Rough figures, taken from calculations and perturbed at random

According to approximate HSE06 hybrid DFT, Ta$_{Hf}$–N$_{O}$ in monoclinic HfO$_{2}$ [P2$_{1}$/c] has a pairing energy (neutral pair from neutral constituents, positive = bound) of 3.81 eV.
According to approximate HSE06 hybrid DFT, Vac$_{N}$–Ca$_{Al}$ in AlN has a pairing energy ((Ca$_{Al}$-Vac$_{N}$)$^{2-}$ formed from Ca$_{Al}^{-}$ + Vac$_{N}^{-}$, positive = bound) of 0.8 eV.
According to approximate HSE06 hybrid DFT, C$_{N}$–C$_{B}$ in h-BN [P6$_{3}$/mmc] has a pairing energy ((C$_{B}$-C$_{N}$)$^{-}$ formed from C$_{B}^{0}$ + C$_{N}^{-}$, positive = bound) of 0.89 eV.
At the approximate HSE06 hybrid DFT level, F on O's site next to Ta on Hf's site in HfZrO4 [Pc] (an ordered alloy) shows a pairing energy ((F$_{O}$-Ta$_{Hf}$)$^{2+}$ formed from F$_{O}^{+}$ + Ta$_{Hf}^{+}$, positive = bound) of -0.04 eV.
According to approximate HSE06 hybrid DFT, Hf$_{Si}$–Al$_{Si}$ in alpha-quartz SiO$_{2}$ [P3$_{2}$21] has a pairing energy (neutral pair from neutral constituents, positive = bound) of 0.44 eV.
According to approximate HSE06 hybrid DFT, Ca$_{Al}$–C$_{Al}$ in α-Al$_{2}$O$_{3}$ (remark: the host may rearrange around C_Al(-2)) has a pairing energy ((C$_{Al}$-Ca$_{Al}$)$^{3-}$ formed from C$_{Al}^{2-}$ + Ca$_{Al}^{-}$, positive = bound) of 0.27 eV.
According to approximate HSE06 hybrid DFT, Vac$_{Ga}$–O$_{P}$ in GaP has a transition level ε(-/2-) measured from the VBM of 0.9 eV.
At the approximate HSE06 hybrid DFT level, Sn$_{Ga}$–Li$_{Ga}$ in GaN shows a pairing energy ((Li$_{Ga}$-Sn$_{Ga}$)$^{0}$ formed from Li$_{Ga}^{-}$ + Sn$_{Ga}^{+}$, positive = bound) of 0.36 eV.
According to approximate HSE06 hybrid DFT, Sc$_{Si}$–P$_{Si}$ in 4H-SiC has a pairing energy (Fermi level at the valence band maximum, positive = bound) of 0.06 eV.
According to approximate HSE06 hybrid DFT, La$_{Zr}$–Ga$_{Zr}$ in monoclinic ZrO$_{2}$ (remark: the host may rearrange around Ga_Zr–La_Zr(0)) has a pairing energy ((Ga$_{Zr}$-La$_{Zr}$)$^{0}$ formed from Ga$_{Zr}^{0}$ + La$_{Zr}^{0}$, positive = bound) of 1.83 eV.
At the approximate HSE06 hybrid DFT level, Vac$_{P}$–Cd$_{In}$ in InP shows a transition level ε(2+/0) measured from the VBM of 0.86 eV.
According to approximate r2SCAN meta-GGA, Pd$_{i}$ diffusion in zircon-type HfSiO$_{4}$ (neutral) has an E$_{m}$ along [0 0 1] of 0.36 eV.
According to approximate HSE06 hybrid DFT, In$_{Cd}$–Ag$_{Cd}$ in CdTe has a pairing energy ((Ag$_{Cd}$-In$_{Cd}$)$^{0}$ formed from Ag$_{Cd}^{-}$ + In$_{Cd}^{+}$, positive = bound) of 0.22 eV.
According to approximate HSE06 hybrid DFT, N$_{Se}$–Mo$_{W}$ in 2H-WSe$_{2}$ has a transition level ε(0/-) measured from the VBM of 0.44 eV.
According to approximate HSE06 hybrid DFT, Li$_{Ga}$–Al$_{Ga}$ in β-Ga$_{2}$O$_{3}$ has a pairing energy ((Al$_{Ga}$-Li$_{Ga}$)$^{0}$ formed from Al$_{Ga}^{0}$ + Li$_{Ga}^{0}$, positive = bound) of 0.61 eV.
According to approximate HSE06 hybrid DFT, Si$_{N}$–Hf$_{Si}$ in beta-Si$_{3}$N$_{4}$ [P6$_{3}$/m] has a pairing energy (neutral pair from neutral constituents, positive = bound) of 0.21 eV.
According to approximate HSE06 hybrid DFT, Sn on Si's site next to Zn on Si's site in diamond cubic Si [Fd-3m] has a transition level ε(-/2-) measured from the VBM of 1.41 eV.
At the approximate HSE06 hybrid DFT level, W$_{In}$–N$_{O}$ in cubic In$_{2}$O$_{3}$ shows a pairing energy ((N$_{O}$-W$_{In}$)$^{4+}$ formed from N$_{O}^{+}$ + W$_{In}^{3+}$, positive = bound) of -0.71 eV.
According to approximate HSE06 hybrid DFT, Vac$_{O}$–Vac$_{Ge}$ in hexagonal GeO$_{2}$ (remark: v_Ge–v_O can rearrange into a lower defect; v_Ge can rearrange into a lower defect) has a pairing energy ((Vac$_{Ge}$-Vac$_{O}$)$^{2-}$ formed from Vac$_{Ge}^{2-}$ + Vac$_{O}^{0}$, positive = bound) of 2.72 eV.
According to approximate HSE06 hybrid DFT, Y$_{Ti}$–N$_{O}$ in anatase (TiO$_{2}$) has a pairing energy ((N$_{O}$-Y$_{Ti}$)$^{+}$ formed from N$_{O}^{2+}$ + Y$_{Ti}^{-}$, positive = bound) of 0.71 eV.